Source of all values: a machine-learned model estimating the named method's output, not calculations or measurements. Some random noise has been added.

ML-predicted HSE06 puts the association energy (energy cost of separating the pair) for neutral defects for Hf on Si's site next to La on Ge's site in zinc-blende SiGe (F-43m, an ordered alloy) at 2.37 eV.
Question: For the TiAl3 (D022)/Ge(001) heterointerface hosting a substitutional Ga atom (remark: an idealized interface), what is the interfacial dopant segregation energy in ML-predicted r²SCAN? Answer: -0.4 eV.
In ML-predicted HSE06, the binding energy (neutral defects, positive means attraction) associated with the Pd–Ta complex (Pd(Ge)–Ta(i)) in diamond-cubic germanium is 1.92 eV.
Density functional theory with ML-predicted HSE06 puts the binding energy (positive if they attract) (between neutral defects) for the Ta–Fe complex (Ta<sub>i</sub>–Fe<sub>Ge</sub>) in α-Ge at 2.5 eV.
For a system consisting of Nb(110) on HfN(110) (rock salt type) with 2.3e14 Cl atoms per square centimetre where the two meet (remark: this method has passed no lab check, and failed one on pairs that react), the ML-predicted r2SCAN+rVV10 relaxed work of separation (impurity left on the energetically preferred surface) is 2.28 J m-2.
Going by ML-predicted HSE06, the incremental binding energy (separate cluster and interstitial minus the combined complex, all neutral) for the Ni interstitial added to a vacancy with four P on neighbouring lattice sites in silicon should be about 2.9 eV.
Method: ML-predicted HSE06; property: binding energy (positive if they attract) (between neutral defects); structure: interstitial H next to interstitial Zn in α-quartz SiO2 (P3221); value: about 1.4 eV.
For reference, the ML-predicted r2SCAN+rVV10 work of separation after relaxation for Ir(001) bonded to VN(110) (rock salt type) with 0.45 ML of N in between (remark: this method has passed no lab check, and failed one on pairs that react) is 2.77 J m-2.
The ML-predicted r2SCAN+rVV10 prediction for the relaxed separation work of K(110) on TaN-terminated TaN(10-11) (tungsten carbide structure) with an amount of S equivalent to 2.17 ML between them (remark: this method has passed no lab check, and failed one on pairs that react) is 1.2 J m-2.
In ML-predicted r²SCAN, the bulk-to-interface segregation energy associated with a single Sc interstitial at the SiGe(001) face beneath a layer of HfMo2 (relaxed from COD 1522747) (remark: an idealized interface) is -2.88 eV.
For the Os(0001)/MoN(10-10) (δ-MoN type) junction incorporating N at 0.80 monolayer coverage (remark: not checked against measurements), the relaxed work of separation (cost per unit area of detaching the film, with the impurity on the more favourable face) expected from ML-predicted r²SCAN is 1.0 J m-2.
When Ti at an interstitial site bound to the As4V complex in Si is treated with ML-predicted HSE06, the interstitial trapping energy (energy before capture minus energy after, neutral charge states throughout) is 1.6 eV.
The predicted separation energy per unit area (after relaxation, impurity kept on the side that minimizes the energy) for Mo(110) on TiO2-terminated SrTiO3(001) (cubic perovskite type) with C at 0.44 monolayer coverage between them (remark: not checked against measurements), using ML-predicted r²SCAN, is 0.91 J m-2.
